# Properties predicted by machine learning for real and hypothetical materials

Formula	Symmetry	System	Method	Remark	Result
AlTeBr	P21/c	-	ML-r2SCAN+rVV10	-	incompressibility 15.1 GPa
RaLa2Ga2O7	I4/mmm	(103) surface	ML-r2SCAN	-	E_surf 1.13 J m⁻²
LaAs₂In	P6₃/mmc	(101̄3) surface	an ML model of the study of adsorption in HSE06+D4 (starting from r2SCAN's structures)	-	adsorption energy of sulfur from HSE06 with the D4 dispersion correction -1.28 eV
In₀.₁₈₇₅Ga₀.₈₁₂₅As₀.₆₂₅Sb₀.₃₇₅/In₀.₃₇₅Ga₀.₆₂₅As heterostructure, coherently strained to (001)-oriented AlSb	-	-	ML-HSE06 with spin–orbit coupling	this method failed a lab check	E_v(In₀.₁₈₇₅Ga₀.₈₁₂₅As₀.₆₂₅Sb₀.₃₇₅) - E_v(In₀.₃₇₅Ga₀.₆₂₅As) 0.18 eV
amorphous Si84Al16 oxynitride with 90% N	-	-	ML-r2SCAN+rVV10	a learned potential made the glass	per-atom formation energy -1.29 eV per atom
Np₂CeRb₂S₆	C2/m	-	ML-r2SCAN+rVV10	without LO-TO splitting	ω_max(Γ) 275 cm^-1
GaZnNi₂	Fm3̄m	(110) surface	ML-RPBE	-	RPBE ΔE_ads(*N) 0.60 eV
TiO₆N₂	P1̄	-	ML-HSE06, on the structure from r2SCAN+U	-	ion-clamped dielectric constant from the HSE06 hybrid functional 3.16